# Neural-network predictions for materials that may not exist

According to ML-r²SCAN+rVV10, Ba2SrSiO (Pnma) has an estimated band gap of 0.16 eV.

At the ML-r²SCAN+rVV10 level, Sc10H16Cu3N10Zn (P-1) shows an estimated band gap of 0.07 eV.

According to ML-r2SCAN meta-GGA, SrMg2Ag4 (I4/mmm) has an estimated band gap of 0.00 eV.

At the ML-r2SCAN meta-GGA level, CaCo3 (Cmcm) shows an estimated band gap of 0.00 eV.